Properties predicted by machine learning:

- Ca$_{4}$Mg$_{4}$SiSn$_{3}$S$_{16}$ (space group C2/c): ML-DFT-r2SCAN highest phonon frequency ω$_{max}$ 544 cm⁻¹
- Zr$_{4}$H$_{6}$O$_{7}$Sr (space group P2$_{1}$): ML-r2SCAN+rVV10 highest phonon frequency ω$_{max}$ 2479 cm⁻¹
- GaMgLa (space group P2$_{1}$3): ML-DFT-r2SCAN highest phonon frequency ω$_{max}$ 252 cm⁻¹
- CaGe$_{2}$F$_{6}$ (space group C2/c): ML-DFT-r2SCAN highest phonon frequency ω$_{max}$ 599 cm⁻¹
- SrFe2O4 (space group P-1): ML-r2SCAN+U highest phonon frequency ω$_{max}$ 752 cm⁻¹
- Al$_{4}$SnSbPt$_{18}$ (space group P-4m2): ML-DFT-r2SCAN highest phonon frequency ω$_{max}$ 292 cm⁻¹
- Bi$_{2}$NbRbO$_{5}$F$_{2}$ (space group P2$_{1}$/c): ML-r2SCAN+rVV10 highest phonon frequency ω$_{max}$ 843 cm⁻¹
- Si$_{3}$Ga$_{4}$ (space group P-43m): ML-DFT-r2SCAN highest phonon frequency ω$_{max}$ 393 cm⁻¹
- MoTc2B (space group Cmcm): ML-DFT-r2SCAN highest phonon frequency ω$_{max}$ 594 cm⁻¹
- Ti$_{3}$Ba$_{2}$O$_{8}$ (space group C2/m): ML-DFT-r2SCAN highest phonon frequency ω$_{max}$ 733 cm⁻¹
- LaYMgO4 (space group P21/c): ML-DFT-r2SCAN highest phonon frequency ω$_{max}$ 669 cm⁻¹
- Sr5Ta4O15 (space group P-3m1): ML-DFT-r2SCAN highest phonon frequency ω$_{max}$ 919 cm⁻¹
- Nb$_{2}$MnCo$_{2}$NiO$_{9}$ (space group P-3): ML-DFT-r2SCAN highest phonon frequency ω$_{max}$ 782 cm⁻¹
- KCu3S2 (space group C2/m): ML-DFT-r2SCAN highest phonon frequency ω$_{max}$ 318 cm⁻¹
- cadmium(II) fluoride (space group P4$_{2}$/mnm): ML-DFT-r2SCAN highest phonon frequency ω$_{max}$ 479 cm⁻¹
- RbTeOF$_{3}$ (space group P4$_{2}$/n): ML-DFT-r2SCAN highest phonon frequency ω$_{max}$ 737 cm⁻¹